Estimated by a model fitted to DFT

At the ML-predicted r2SCAN+rVV10 level, a P6/mmm CoSn(10-10)/I4/mmm MoSi2(001) junction shows a work of separation of 2.85 J/m².

According to ML-predicted r2SCAN+rVV10, a Cmcm HfGe2(001)/Fm-3m DyH2(111) junction has a work of separation of 1.72 J/m².

According to ML-predicted r2SCAN+rVV10, a R-3m Y2C(0001)/P4/mmm NbIr(101) junction has a work of separation of 3.12 J/m².

At the ML-predicted r2SCAN+rVV10 level, a P6/mmm NbAu2(11-20)/Pa-3 RuS2(100) junction (remark: this method failed a lab check: work of separation) shows a work of separation of 2.21 J/m².

According to ML-predicted r2SCAN+rVV10, a Pm-3m ZrRh3(111)/P63/mmc Er(0001) junction has a work of separation of 4.05 J/m².

According to ML-predicted r2SCAN+rVV10, Cmcm Pd3S(001) on Pnma GeSe(001) (remark: this method failed a lab check: work of separation) has a work of separation of 1.41 J/m².

At the ML-predicted r2SCAN+rVV10 level, Pm-3m ZrRu(110) on Pnma Sb2S3(100) (remark: this method failed a lab check: work of separation) shows a work of separation of 2.51 J/m².

According to ML-predicted r2SCAN+rVV10, Pna21 BiInO3(100) on Pm-3m BaSnO3(110) has a work of separation of 2.63 J/m².

According to ML-predicted r2SCAN+rVV10, a P4/nmm BiOBr(001)/Fm-3m LiF(100) junction has a work of separation of 0.22 J/m².

According to ML-predicted r2SCAN+rVV10, the interface between Ca(001) and CoSi2(111) (fluorite structure) (remark: this method has passed no lab check, and failed one on pairs that react) has a work of separation of 2.57 J/m².

At the ML-predicted r2SCAN+rVV10 level, P6/mmm TiB2(10-12) on Pm-3m BaZrO3(100) (remark: this method failed a lab check: work of separation) shows a work of separation of 2.57 J/m².

At the ML-predicted r2SCAN+rVV10 level, an I4/mcm Zr2Si(001)/Fm-3m HfC(100) junction shows a work of separation of 3.41 J/m².